Machine-learning estimates, not calculations

crystal; theory; remark; work of separation [J/m^2]
P4/mmm NbIr(100) on R-3m Ba3Nb2O8(01-12); estimated r2SCAN+rVV10; this method failed a lab check: work of separation; 1.39
I4/m Ti5Te4(100) on F-43m CdS(110); estimated r2SCAN+rVV10; this method failed a lab check: work of separation; 0.3
monoclinic Pt6Si5(001) on top of hexagonal Hf(0001); estimated r2SCAN+rVV10; -; 4.34
cubic Ir(110) on top of cubic LiBr(110); estimated r2SCAN+rVV10; this method failed a lab check: work of separation; 1.08
trigonal Te(10-10) on top of orthorhombic Zn2SnO4(010) [spinel (110)]; estimated r2SCAN+rVV10; -; 0.73
Au(001) on Li3PO4(010) (lithiophosphate structure); estimated r2SCAN+rVV10; this method failed a lab check: a work of adhesion's change between two substrates; 0.59
Cmcm YGe(001) on Pnnm Pd2B(101); estimated r2SCAN+rVV10; -; 2.54
orthorhombic Ge2ON2(110) on top of cubic ZrO2(110); estimated r2SCAN+rVV10; -; 2.3
Fm-3m KF(100) on Fm-3m Cs2PtCl6(111); estimated r2SCAN+rVV10; -; 0.24
Cmcm YGe3(001) on Fd-3m LaMg2(111); estimated r2SCAN+rVV10; -; 2.21
P6/mmm NbB2(11-20) on R-3m BaGeF6(11-20); estimated r2SCAN+rVV10; this method failed a lab check: work of separation; 0.51
tetragonal Nb3Si(100) on top of tetragonal ZnGa2S4(100); estimated r2SCAN+rVV10; this method failed a lab check: work of separation; 2.46
rhombohedral YOF(0001) on top of cubic NaF(100); estimated r2SCAN+rVV10; -; 0.45
bcc Ta(110) on top of rhombohedral SrNiF6(11-20); estimated r2SCAN+rVV10; this method failed a lab check: work of separation; 5.16
bcc W(110) on top of B2 VTc(100); estimated r2SCAN+rVV10; -; 5.66
hexagonal Ti(0001) on top of bcc Li(100); estimated r2SCAN+rVV10; -; 1.77